Surrogate-model predictions

We ran ML-predicted HSE06 on a nearest-neighbor pair of As substituting for O and an Al_Ga substitution in β-Ga2O3 and found that its binding energy, neutral complex from neutral partners is -0.16 eV.
When a nearest-neighbor pair of interstitial K and a Cl atom at an interstitial site in diamond cubic Si (Fd-3m) is calculated with estimated HSE06, the binding energy (positive if they attract) (Fermi level at the conduction band's bottom) is 0.57 eV.
We ran ML-predicted HSE06 on one F atom in place of a host C atom as a nearest neighbour of a single Cl atom replacing C in 4H-SiC and found that its reaction energy gain for Cl_C(+2) + F_C(+1) → Cl_C–F_C(+3) is 0.51 eV.
We ran ML-estimated HSE06 on the S-on-O substitution next to substitutional Te on the O site in wurtzite ZnO (P63mc) and found that its defect-pair binding energy for S_O(0) + Te_O(+1) → S_O–Te_O(+1) is 0.4 eV.
When a complex of the C_Si substitutional defect and the F_i defect at nearest-neighbour separation in HfSiO4 (I41/amd) is calculated with ML-estimated HSE06, the stabilization energy of the pair in C_Si(+1) + F_i(0) → C_Si–F_i(+1) is 1.36 eV.
We ran ML-HSE06 on a nearest-neighbor pair of a sodium interstitial and a beryllium atom at an interstitial site in baddeleyite-type HfO2 and found that its defect-pair binding energy for Be_i(0) + Na_i(-1) → Be_i–Na_i(-1) is 0.83 eV.
When an extra, interstitial H atom beside substitutional Ti on the B sublattice in cubic BN is calculated with surrogate HSE06, the binding energy of the complex formed via Ti_B(+1) + H_i(+1) → Ti_B–H_i(+2) is 0.07 eV.
We ran ML-HSE06 on the nearest-neighbour configuration of the Na interstitial and one Na atom in an interstitial position in θ-Al2O3 and found that its charge-conserving binding energy for Na_i(-1) + Na_i(+1) → Na_i–Na_i(0) is 1.36 eV.
We ran ML-predicted HSE06 on a nearest-neighbor pair of an O interstitial and a S atom occupying an O site in rutile TiO2 (P42/mnm) and found that its energy released by the reaction S_O(+2) + O_i(0) → S_O–O_i(+2) is 0.91 eV.
When Sc on Si's site next to Ta on Si's site in orthorhombic Si2N2O is calculated with ML-estimated HSE06, the Fermi-level-dependent binding energy at mid-gap is 0.99 eV.
When substitutional Ge on the Ga sublattice paired with a C_i interstitial in wurtzite GaN is calculated with ML-estimated HSE06, the defect-pair binding energy for Ge_Ga(+1) + C_i(-1) → Ge_Ga–C_i(0) is 0.79 eV.
We ran surrogate HSE06 on the Sn_C-Cr_i complex in cubic diamond (C) and found that its complex binding energy for total charge +1 is 0.69 eV.
We ran ML-predicted HSE06 on Nb substituting for Al beside F replacing an O atom in rhombohedral LaAlO3 and found that its binding energy for E_F pinned at mid-gap is -0.32 eV.
We ran ML-predicted HSE06 on a pair made of a substitutional Ti impurity at the Al site and a vanadium interstitial in 2H-aluminum nitride and found that its association energy (> 0 is attractive) for (Ti_Al–vanadium_i) (q = +2) from Ti_Al (q = +1) + vanadium_i (q = +1) is 0.07 eV.
When O on As's site next to O on As's site in CuAu-type InGaAs2 (an ordered alloy) is calculated with ML-HSE06, the neutral complex dissociation energy is 0.39 eV.
When the Al_Si-O_i pair in β-Si3N4 is calculated with estimated HSE06, the pair binding energy (Al_Si(-1) + O_i(0) → Al_Si–O_i(-1)) is 0.37 eV.